BiLuO3 (space group #185), (11-20) slab
functional: ML-r2SCAN
valence band maximum below the vacuum level: 5.2 eV

VBi3O7 (space group #2), (01-1) slab
functional: ML-r2SCAN+rVV10
valence band maximum below the vacuum level: 5.9 eV

Al2S3 (space group #122), (100) slab
functional: ML-r2SCAN
valence band maximum below the vacuum level: 6.7 eV

Ca2Te3O8 (space group #216), (111) slab
functional: ML-r2SCAN
valence band maximum below the vacuum level: 5.5 eV

CsZn4InHg4Se10 (space group C2/c), (131) surface
functional: ML-r2SCAN
valence band maximum below the vacuum level: 5.5 eV

MgKRbH4 (space group #63), (010) slab
functional: ML-r2SCAN
valence band maximum below the vacuum level: 3.8 eV

Au2RaS2 (space group #141), (103) slab
functional: ML-r2SCAN
valence band maximum below the vacuum level: 4.8 eV

ordered Cs0.5Li0.5SnP (space group #156), (11-20) slab
functional: ML-r2SCAN
valence band maximum below the vacuum level: 3.5 eV

Ga4GeO8 (space group #216), (110) slab
functional: ML-r2SCAN
valence band maximum below the vacuum level: 7.3 eV

Sr4Se3Te (space group P63/mmc), (0001) surface
functional: ML-r2SCAN+rVV10
valence band maximum below the vacuum level: 5.3 eV

NbSe2Br2 (space group #12), (001) slab
functional: ML-r2SCAN+rVV10
valence band maximum below the vacuum level: 5.5 eV

MgPa2O6 (space group P1), (011) surface
functional: ML-r2SCAN
valence band maximum below the vacuum level: 6.9 eV

Al2CuLiO4 (space group #82), (110) slab
functional: ML-r2SCAN
valence band maximum below the vacuum level: 4.3 eV

BaH5C5N3 (space group #62), (001) slab
functional: ML-r2SCAN+rVV10
valence band maximum below the vacuum level: 6.3 eV

TaSn2YN4 (space group #61), (012) slab
functional: ML-r2SCAN
valence band maximum below the vacuum level: 4.2 eV

Ni6PdO8 (space group Cmcm), (120) surface
functional: ML-r2SCAN
valence band maximum below the vacuum level: 5.1 eV

AgBe3AlO5 (space group R3m), (11-20) surface
functional: ML-r2SCAN
valence band maximum below the vacuum level: 5.4 eV

GaMn2ZnO6 (space group #1), (01-1) slab
functional: ML-r2SCAN+U
valence band maximum below the vacuum level: 6.0 eV

Ca3Nb2O8 (space group #2), (001) slab
functional: ML-r2SCAN
valence band maximum below the vacuum level: 6.1 eV

Nb2O5 (space group #85), (001) slab
functional: ML-r2SCAN+U
valence band maximum below the vacuum level: 8.8 eV

SrGeWO6 (space group #149), (11-22) slab
functional: ML-r2SCAN
valence band maximum below the vacuum level: 7.1 eV

HfCa2O4 (space group #55), (110) slab
functional: ML-r2SCAN+rVV10
valence band maximum below the vacuum level: 4.2 eV

NaHgS (space group C2/m), (201) surface
functional: ML-r2SCAN
valence band maximum below the vacuum level: 4.7 eV

Na18CdHg3Te10 (space group Cmc21), (100) surface
functional: ML-r2SCAN+rVV10
valence band maximum below the vacuum level: 4.1 eV